Estimated by a model fitted to DFT

[surrogate HSE06] ZrO2 (space group P42/nmc), -5 state of Sc on the Zr site paired with a Zr vacancy, tetragonal: migration barrier = 3 eV
[estimated HSE06] SiC (space group F-43m), interstitial As diffusion, 3C, charge -1: migration barrier = 1.89 eV
[ML-r2SCAN] CaF2, Hf interstitial, q = +4, fluorite-type: diffusion barrier = 2.97 eV
[estimated HSE06] Ga2O3 (space group C2/m), interstitial niobium diffusion, β-phase, charge +5: migration barrier = 1.67 eV